an ML model of a dielectric-dependent hybrid+SOC gives BaSn0.5Ti0.5O3/BiGaO3 on AgNbO3(001) (remark: this method failed a lab check) a valence band discontinuity ΔEv (positive if higher in BaSn0.5Ti0.5O3) of -1.21 eV.

an ML model of a dielectric-dependent hybrid+SOC predicts that PbSnO3/BiLuO3 on NdScO3(001) (remark: this method failed a lab check) has a valence band discontinuity ΔEv (positive if higher in PbSnO3) of -0.51 eV.

an ML model of a dielectric-dependent hybrid+SOC predicts that the LaScxLu1−xO3 (x = 0.25)–AgNbxSb1−xO3 (x = 0.25) heterointerface, (001) orientation, at the in-plane lattice constant of LaInO3 (remark: this method failed a lab check) has a valence band discontinuity ΔEv (positive if higher in LaSc0.25Lu0.75O3) of -0.17 eV.

an ML model of a dielectric-dependent hybrid+SOC gives Sr0.5Pb0.5HfO3/Ca0.5Pb0.5SnO3 on Sr0.5Pb0.5HfO3(001) (remark: this method failed a lab check) a valence band discontinuity ΔEv (positive if higher in Sr0.5Pb0.5HfO3) of 0.23 eV.

an ML model of a dielectric-dependent hybrid+SOC gives the yttrium indium oxide–SrHfxGe1−xO3 (x = 0.25) heterointerface, (001) orientation, at the in-plane lattice constant of Ba0.5Sr0.5ZrO3 (remark: this method failed a lab check) a valence band discontinuity ΔEv (positive if higher in YInO3) of -0.10 eV.

an ML model of a dielectric-dependent hybrid+SOC predicts that the lanthanum aluminate–PbHfxTi1−xO3 (x = 0.25) heterointerface, (001) orientation, at the in-plane lattice constant of CaHfO3 (remark: this method failed a lab check) has a valence band discontinuity ΔEv (positive if higher in LaAlO3) of -1.00 eV.

an ML model of a dielectric-dependent hybrid+SOC gives the calcium titanate–KxAg1−xSbO3 (x = 0.5) heterointerface, (001) orientation, at the in-plane lattice constant of SrTiO3 (remark: this method failed a lab check) a valence band discontinuity ΔEv (positive if higher in CaTiO3) of -0.43 eV.

an ML model of a dielectric-dependent hybrid+SOC predicts that the LaAlxSc1−xO3 (x = 0.75)–Ba0.5Sr0.5Ti0.25Ge0.75O3 heterointerface, (001) orientation, at the in-plane lattice constant of NaSbO3 (remark: this method failed a lab check) has a valence band discontinuity ΔEv (positive if higher in LaAl0.75Sc0.25O3) of -0.05 eV.

an ML model of a dielectric-dependent hybrid+SOC gives the PbCdO3–PbZrxSn1−xO3 (x = 0.75) heterointerface, (001) orientation, at the in-plane lattice constant of KTaO3 (remark: this method failed a lab check) a valence band discontinuity ΔEv (positive if higher in PbCdO3) of -0.34 eV.

an ML model of a dielectric-dependent hybrid+SOC gives the silver niobate–Sr0.5Pb0.5Sn0.75Ge0.25O3 heterointerface, (001) orientation, at the in-plane lattice constant of SrTiO3 (remark: this method failed a lab check) a valence band discontinuity ΔEv (positive if higher in AgNbO3) of 0.16 eV.

an ML model of a dielectric-dependent hybrid+SOC gives the bismuth indate–silver niobate heterointerface, (001) orientation, at the in-plane lattice constant of PrScO3 (remark: this method failed a lab check) a valence band discontinuity ΔEv (positive if higher in BiInO3) of -0.11 eV.

an ML model of a dielectric-dependent hybrid+SOC predicts that the lanthanum aluminate–NaTaxSb1−xO3 (x = 0.25) heterointerface, (001) orientation, at the in-plane lattice constant of KTa0.5Nb0.5O3 (remark: this method failed a lab check) has a valence band discontinuity ΔEv (positive if higher in LaAlO3) of 0.54 eV.

an ML model of a dielectric-dependent hybrid+SOC predicts that the potassium tantalate–CaxPb1−xSnO3 (x = 0.5) heterointerface, (001) orientation, at the in-plane lattice constant of K0.5Ag0.5TaO3 (remark: this method failed a lab check) has a valence band discontinuity ΔEv (positive if higher in KTaO3) of -0.84 eV.

an ML model of a dielectric-dependent hybrid+SOC gives the β-AlxIn1−xGaO3 (x = 0.75)–β-Al0.25In0.5Ga1.25O3 heterointerface, (−201) orientation, at the in-plane lattice constant of β-Ga2O3 (remark: this method failed a lab check) a valence band discontinuity ΔEv (positive if higher in β-Al0.75In0.25GaO3) of -0.34 eV.

an ML model of a dielectric-dependent hybrid+SOC gives the potassium tantalate–Ca0.5Pb0.5Hf0.25Ge0.75O3 heterointerface, (001) orientation, at the in-plane lattice constant of SrTiO3 (remark: this method failed a lab check) a valence band discontinuity ΔEv (positive if higher in KTaO3) of -1.29 eV.

an ML model of a dielectric-dependent hybrid+SOC predicts that the LaAlxSc1−xO3 (x = 0.5)–NaTaxNb1−xO3 (x = 0.75) heterointerface, (001) orientation, at the in-plane lattice constant of BaSn0.25Ti0.75O3 (remark: this method failed a lab check) has a valence band discontinuity ΔEv (positive if higher in LaAl0.5Sc0.5O3) of -0.10 eV.

an ML model of a dielectric-dependent hybrid+SOC gives BaTiO3/Ba0.5Sr0.5TiO3 on YInO3(001) (remark: this method failed a lab check) a valence band discontinuity ΔEv (positive if higher in BaTiO3) of -0.01 eV.

an ML model of a dielectric-dependent hybrid+SOC gives the β-AlGaO3–β-(AlxGa1−x)2O3 (x = 0.75) heterointerface, (010) orientation, at the in-plane lattice constant of β-Al0.75Ga1.25O3 (remark: this method failed a lab check) a valence band discontinuity ΔEv (positive if higher in β-AlGaO3) of 0.13 eV.

an ML model of a dielectric-dependent hybrid+SOC gives the KxAg1−xNbO3 (x = 0.5)–BiAlO3 heterointerface, (001) orientation, at the in-plane lattice constant of PbTiO3 (remark: this method failed a lab check) a valence band discontinuity ΔEv (positive if higher in K0.5Ag0.5NbO3) of -0.11 eV.

an ML model of a dielectric-dependent hybrid+SOC gives the silver tantalate–KTaxSb1−xO3 (x = 0.75) heterointerface, (001) orientation, at the in-plane lattice constant of LaAlO3 (remark: this method failed a lab check) a valence band discontinuity ΔEv (positive if higher in AgTaO3) of 1.25 eV.

an ML model of a dielectric-dependent hybrid+SOC predicts that the BaxSr1−xHfO3 (x = 0.5)–YLuO3 heterointerface, (001) orientation, at the in-plane lattice constant of GdScO3 (remark: this method failed a lab check) has a valence band discontinuity ΔEv (positive if higher in Ba0.5Sr0.5HfO3) of -0.93 eV.

an ML model of a dielectric-dependent hybrid+SOC predicts that Ba0.5Ca0.5TiO3/Ba0.5Sr0.5TiO3 on LaScO3(001) (remark: this method failed a lab check) has a valence band discontinuity ΔEv (positive if higher in Ba0.5Ca0.5TiO3) of -0.06 eV.

an ML model of a dielectric-dependent hybrid+SOC gives the β-Al0.25In0.5Ga1.25O3–β-Al1.5In0.25Ga0.25O3 heterointerface, (010) orientation, at the in-plane lattice constant of β-Al1.5In0.25Ga0.25O3 (remark: this method failed a lab check) a valence band discontinuity ΔEv (positive if higher in β-Al0.25In0.5Ga1.25O3) of 0.40 eV.

an ML model of a dielectric-dependent hybrid+SOC predicts that the Y0.5Bi0.5Al0.5Lu0.5O3–SrHfxTi1−xO3 (x = 0.5) heterointerface, (001) orientation, at the in-plane lattice constant of KTa0.75Nb0.25O3 (remark: this method failed a lab check) has a valence band discontinuity ΔEv (positive if higher in Y0.5Bi0.5Al0.5Lu0.5O3) of 1.20 eV.